Estimates for ideal, clean interfaces

cubic LuS(100)/orthorhombic InPO4(011) by ML-predicted r2SCAN+rVV10 (remark: this method failed a lab check: work of separation) => separation work 2.2 J m-2
cubic CdF2(111)/rhombohedral NiCl2(0001) by ML-predicted r2SCAN+rVV10 => separation work 0.3 J m-2